Within ML-r2SCAN meta-GGA, the amorphous ZrO$_{2}$/crystalline Tc$_{3}$TiN$_{4}$ interface (remark: a learned potential made the glass) is found to have an unrelaxed work of separation of 2.23 J/m². Within ML-r2SCAN meta-GGA, the amorphous HfO$_{2}$/Be$_{3}$Co interface (remark: a learned potential made the glass) is found to have an unrelaxed work of separation of 3.38 J/m². the amorphous Al$_{2}$O$_{3}$/Cd$_{3}$Ca interface was studied in ML-r2SCAN meta-GGA (remark: a learned potential made the glass), where its unrelaxed work of separation equals 1.61 J/m². Within ML-r2SCAN meta-GGA, the amorphous HfO$_{2}$/LaV interface, interfacial oxygen 4.5 nm⁻² (remark: a learned potential made the glass) is found to have an unrelaxed work of separation of 3.27 J/m². the amorphous ZrO$_{2}$/Y$_{3}$Si interface, interfacial oxygen 4.5 nm⁻² was studied in ML-r2SCAN meta-GGA (remark: a learned potential made the glass), where its unrelaxed work of separation equals 4.41 J/m². Within ML-r2SCAN meta-GGA, the amorphous SiO$_{2}$/La$_{3}$Ti interface (remark: a learned potential made the glass) is found to have an unrelaxed work of separation of 2.94 J/m². Within ML-r2SCAN meta-GGA, the amorphous HfO$_{2}$/crystalline NbPt interface, interfacial oxygen 2 nm⁻² (remark: a learned potential made the glass) is found to have an unrelaxed work of separation of 3.64 J/m². Within ML-r2SCAN meta-GGA, the amorphous HfO$_{2}$/AuCr interface, interfacial oxygen 2 nm⁻² (remark: a learned potential made the glass) is found to have an unrelaxed work of separation of 2.33 J/m². Re on amorphous SiO2 was studied in ML-r2SCAN meta-GGA (remark: a learned potential made the glass), where its unrelaxed work of separation equals 1.35 J/m². TaY on amorphous HfO2 was studied in ML-r2SCAN meta-GGA (remark: a learned potential made the glass), where its unrelaxed work of separation equals 3.48 J/m². Within ML-r2SCAN meta-GGA, RuIr on amorphous Al2O3 (remark: a learned potential made the glass) is found to have an unrelaxed work of separation of 1.62 J/m². crystalline TiWN2 on amorphous HfSiO4 with 2 O/nm² between them was studied in ML-r2SCAN meta-GGA (remark: a learned potential made the glass), where its unrelaxed work of separation equals 2.22 J/m².